Estimates, from a fitted model

For each compound: ML-estimated shear modulus μ [GPa]; ML-estimated bulk modulus [GPa]; ML-estimated heat of formation [eV/atom]; ML-estimated fusion temperature [K]
Mn$_{2.43}$Fe$_{0.47}$Ca$_{0.12}$Ga$_{1.98}$Si$_{0.6}$Ge$_{2.4}$O$_{12}$ is 64 153 -2.2 1539
Fe$_{0.9241}$La$_{0.0189}$O is 52 157 -1.5 1621
Be1.98Mg0.02Si0.44Sn0.55Bi0.01 is 77 87 0.04 1348
NiPO3 is 54 94 -2.0 1480
WSSb$_{2}$ is 36.9 80 -0.26 1384
La$_{2}$Hf$_{1.4}$Zr$_{0.6}$O$_{7}$ [Fd$\bar{3}$m] is 88 167 -3.9 2582
ErBe$_{4}$C$_{8}$ is 78 129 -0.03 1927
CeO is 73 131 -3.2 2909
CdTiPt2Sb2 is 42.2 119 -0.66 1290
GaFe$_{3}$NO is 84 178 -0.64 1368
Sr$_{2}$CdBr$_{4}$Cl$_{2}$ is 13.0 28.5 -2.1 905
Sr0.01Mg0.99H2Se2 is 9.7 17.9 -0.63 696
MnGeCu$_{2}$ is 31.6 110 -0.07 1068
Co$_{2}$OsGa$_{2}$ [Cmmm] is 85 203 -0.22 1399
Mg$_{2}$Si$_{0.49}$Sn$_{0.5}$Bi$_{0.0095}$Sb$_{0.0005}$ is 39.6 48.0 -0.25 1182
CaGe2P2O2 [P21] is 31.1 53 -1.3 1258